Estimates from a network trained on simulations (not calculations)

ML-r²SCAN gives tetragonal Mg$_{8}$PtZn$_{4}$ in I4/m a R(633 nm) of 82.9 %.
ML-r²SCAN gives tetragonal AlPt$_{2}$Si in P4/mmm a R(633 nm) of 49.3 %.
ML-r²SCAN gives Ca6Ta3Tl2Cd17Ir9 in P63/mmc a R(633 nm) of 55.9 %.
ML-r²SCAN gives monoclinic AlAuY$_{2}$ in P2$_{1}$/m a R(633 nm) of 58.8 %.
ML-r²SCAN predicts that orthorhombic PdRh$_{3}$Si$_{2}$ in Pmc2$_{1}$ has a R(633 nm) of 55.0 %.
ML-r²SCAN gives trigonal La$_{2}$Pt$_{6}$Si in P$\bar{3}$m1 a R(633 nm) of 53.9 %.
ML-r²SCAN gives rhombohedral AuLaTi$_{4}$ in R$\bar{3}$m a R(633 nm) of 62.1 %.
ML-r²SCAN predicts that orthorhombic AgO$_{4}$Ru$_{2}$ in Pnma has a R(633 nm) of 30.2 %.
ML-r²SCAN gives tetragonal As$_{3}$Ca$_{2}$Ni$_{4}$Sb in P$\bar{4}$m2 a R(633 nm) of 50.5 %.
ML-r²SCAN predicts that Os11CuSi12 in P3 has a R(633 nm) of 37.7 %.
ML-r²SCAN gives BiIr2Se2 in P21/m a R(633 nm) of 46.2 %.
ML-r²SCAN predicts that tetragonal ErFe2Sb2 in #139 has a R(633 nm) of 48.9 %.